Estimates from a network trained on simulations for known or invented materials.

Q: What does ML-r2SCAN+rVV10 with HSE06 band edges give for R-3m Y2C(0001) on Pmn21 Cu2MgSiSe4(010) (remark: this method failed a lab check)?
A: The Schottky barrier to the conduction band is 0.66 eV.

Q: What does ML-r2SCAN+rVV10 with HSE06 band edges give for an I41md NbP(001) contact on P-3m1 MgO2H2(0001) (remark: this method failed a lab check)?
A: The Schottky barrier to the conduction band is 1.34 eV.

Task: estimate the ML-r2SCAN+rVV10 with HSE06 band edges result for Pnma NiSi(001) on P42/m PdS(001) (remark: this method failed a lab check).
Answer: Schottky barrier to the conduction band -0.14 eV

Q: What does ML-r2SCAN+rVV10 with HSE06 band edges give for a P63/mmc NiSb(0001) contact on Pbam Pb3O4(110) (remark: this method failed a lab check)?
A: The Schottky barrier to the conduction band is 0.22 eV.

Q: What does ML-r2SCAN+rVV10 with HSE06 band edges give for a Fm-3m Co2MnSi(111) contact on P4/nmm NaMgAs(001) (remark: this method failed a lab check)?
A: The Schottky barrier to the conduction band is 0.11 eV.

Task: estimate the ML-r2SCAN+rVV10 with HSE06 band edges result for a Fm-3m La(111) contact on P63mc AlN(11-20), fit 2 (remark: this method failed a lab check).
Answer: Schottky barrier to the conduction band 2.51 eV

Task: estimate the ML-r2SCAN+rVV10 with HSE06 band edges result for a Pm-3m NdHg(100) contact on P21/c Ba3As14(010) (remark: this method failed a lab check; 4f levels left out).
Answer: Schottky barrier to the conduction band 0.86 eV

Task: estimate the ML-r2SCAN+rVV10 with HSE06 band edges result for a Pm-3n Nb3Ge(111) contact on P-3m1 La2O2Se(0001) (remark: this method failed a lab check).
Answer: Schottky barrier to the conduction band 0.90 eV

Task: estimate the ML-r2SCAN+rVV10 with HSE06 band edges result for I41/amd WB(001) on F-43m GaSb(110) (remark: this method failed a lab check).
Answer: Schottky barrier to the conduction band 0.23 eV

Task: estimate the ML-r2SCAN+rVV10 with HSE06 band edges result for a Fm-3m ScSb(100) contact on I41/amd Mg2NF(101) (remark: this method failed a lab check).
Answer: Schottky barrier to the conduction band 1.84 eV

Q: What does ML-r2SCAN+rVV10 with HSE06 band edges give for a Pm-3m Ba3SnO(111) contact on Pm-3m CsBr(110), fit 2 (remark: this method failed a lab check)?
A: The Schottky barrier to the conduction band is 1.13 eV.

Task: estimate the ML-r2SCAN+rVV10 with HSE06 band edges result for a P63/mmc Ti2AlC(0001) contact on P3121 GaPO4(0001) (remark: this method failed a lab check).
Answer: Schottky barrier to the conduction band 1.22 eV